Estimated by a model fitted to DFT

{"compound": "YOF", "system": "La interstitial, q = +3, rhombohedral", "method": "estimated r2SCAN", "migration barrier [eV]": 2.39}
{"compound": "zinc-blende ZnTe", "system": "Fe interstitial in the +1 charge state", "method": "surrogate r2SCAN", "energy barrier for diffusion (excluding formation) [eV]": 0.39}
{"compound": "ZnSe", "space_group": "F-43m", "system": "vacancy-assisted Nb on Zn sites (with V_Zn) carrying total charge -1, zinc-blende", "method": "estimated HSE06", "migration barrier [eV]": 1.7}
{"compound": "ZrO2", "system": "substitutional Si on the O sublattice diffusing with a O vacancy, q = -2, tetragonal", "method": "surrogate r2SCAN", "migration barrier [eV]": 3.67}
{"compound": "germanium", "system": "interstitial P carrying total charge +1", "method": "ML-predicted r2SCAN", "migration energy [eV]": 0.44}
{"compound": "zinc-blende ZnS", "system": "Ti_int carrying total charge +2", "method": "ML-r2SCAN", "migration energy [eV]": 1.2}
{"compound": "garnet Y3Al5O12", "system": "+2 state of the interstitial Zr atom", "method": "surrogate r2SCAN", "migration barrier [eV]": 1.43}
{"compound": "GeO2", "space_group": "P42/mnm", "system": "As atom at an interstitial site, q = +5, rutile", "method": "surrogate r2SCAN", "energy barrier for diffusion (excluding formation) [eV]": 1.18}
{"compound": "GaAs", "system": "+3 state of interstitially diffusing Fe, zinc-blende", "method": "ML-estimated r2SCAN", "migration barrier [eV]": 0.85}
{"compound": "crystalline InGaZnO4, with Ga and Zn ordered in rows", "system": "Fe in interstitial configuration with charge 0", "method": "ML-predicted r2SCAN", "diffusion barrier [eV]": 0.59}
{"compound": "Cu2O", "space_group": "Pn-3m", "system": "vanadium migration by the interstitial mechanism, cuprite, charge +2", "method": "ML-estimated DFT-r2SCAN", "migration barrier [eV]": 0.73}
{"compound": "HfO2", "space_group": "Pca21", "system": "diffusing Cr interstitials [+6], polar orthorhombic", "method": "ML-estimated HSE06", "migration barrier [eV]": 2.51}
{"compound": "rock-salt MgO", "system": "+3 state of N_int", "method": "surrogate HSE06", "activation energy for migration [eV]": 1.52}
{"compound": "SiC", "space_group": "F-43m", "system": "Zr interstitial [0], 3C", "method": "estimated r2SCAN", "migration barrier [eV]": 1.86}
{"compound": "HfSiO4", "system": "Mn_i in the 0 charge state, zircon-type", "method": "ML-predicted r2SCAN", "migration barrier [eV]": 0.55}
{"compound": "GaP", "space_group": "F-43m", "system": "Pd migration by the interstitial mechanism, zinc-blende, charge +1", "method": "estimated r2SCAN", "activation energy for migration [eV]": 0.37}
{"compound": "C", "system": "Co_C-V_C pair, q = 0, diamond-cubic", "method": "ML-predicted r2SCAN", "activation energy for migration [eV]": 7.28}
{"compound": "θ-Al2O3", "system": "C_O with a neighbouring V_O with charge +2", "method": "estimated HSE06", "migration barrier [eV]": 2.78}